To the reader: each result here is what a machine-learned model estimates the named functional would give, not a calculation or measurement. Some random noise has been added.

The entry for Ge on the Si sublattice directly beside substitutional Cd on the Si site in silicon (remark: all defects neutral) records the surrogate HSE06 pairwise binding energy as 0.27 eV.
In this work, the stepwise interstitial binding energy for Si containing an extra Ti atom between lattice sites attached to the vacancy-centred Bi3V cluster (remark: all defects neutral) at the surrogate HSE06 level is about 1.4 eV.
Applied to the Nb(110)/ilmenite-type MgTiO3(10-14) junction incorporating S impurities at 1.1e15 cm⁻² (remark: this method failed a lab check: a work of adhesion's change between two substrates), surrogate r2SCAN+rVV10 gives the work of separation after relaxation as 0.6 J/m².
For the Co(0001)/CaF2(111) (fluorite structure) interface after the addition of H impurities at 5.2e14 cm⁻² (remark: not checked against measurements), surrogate r2SCAN gives the work of separation after relaxation as 0.42 J/m2.
When the Cu(001)/VSi-ended V3Si(001) (A15 structure) junction incorporating a sheet density of 2.3e14 O atoms per cm² (remark: not checked against measurements) is treated with surrogate r2SCAN, the relaxed separation work (lower of the values for leaving the impurity on the film or on the substrate) is 2.5 J/m².
For the relaxed separation work (lower of the values for leaving the impurity on the film or on the substrate) for the In(101)/V-ended aluminium diboride-type VB2(0001) junction incorporating 7.2e14 C atoms per square centimetre (remark: this method has passed no lab check, and failed one on pairs that react), the surrogate r2SCAN+rVV10 value is 2.1 J/m².
The surrogate r2SCAN interfacial segregation energy for the In-on-Si substitution at the interface of Si(001) with an overlayer of NiGe (remark: an idealized interface) is about -1.7 eV.
Our surrogate r2SCAN estimate of the interface segregation energy for a single Mn interstitial at the Si(001) face beneath a layer of CaGe (remark: an idealized interface) is -1.2 eV.
Surrogate HSE06 neutral binding energy (referenced to the two isolated neutral defects, positive if pairing is favoured) for S on the Se sublattice and the W monovacancy on neighbouring sites in monolayer WSe2: 0.11 eV.
With the surrogate r2SCAN functional, the segregation energy (dopant energy at the best interface site minus that inside the semiconductor) for substitutional Se on the Si site at the interface of SiGe(110) with an overlayer of Na (remark: an idealized interface) works out to -2.8 eV.
As for In substituting for Al in the first coordination shell of the S_As substitutional defect in zinc-blende AlAs, the complex binding energy (sum of the two neutral formation energies minus that of the neutral pair) with surrogate HSE06 comes out at 0.8 eV.
The short answer is that the surrogate HSE06 neutral-pair binding energy for substitutional Cd on the Si site directly beside Sc at a site normally held by Ge in SiGe, ordered as zinc blende (the real alloy is random) is 1.0 eV.
Going by surrogate HSE06, the total binding energy (neutral cluster relative to all its separate neutral parts, positive if bound) for the vacancy-dopant cluster Al3V in germanium should be 1.6 eV.
This section concerns the first-neighbour pair formed by an extra N atom between lattice sites and a single P atom replacing Ge in germanium (remark: all defects neutral), whose binding energy in surrogate HSE06 is 1.7 eV.
The short answer is that the surrogate HSE06 pair binding energy (energy of the isolated neutral defects minus that of the neutral pair) for O substituting for Si and Br substituting for Ge on neighbouring sites in SiGe is 2.44 eV.
The table lists the surrogate r2SCAN segregation energy (minimum dopant energy over interface sites minus its energy within the semiconductor) for the B_Si substitutional defect at the boundary between Si(001) and a film of Mo3Ge (remark: an idealized interface) as -0.8 eV.
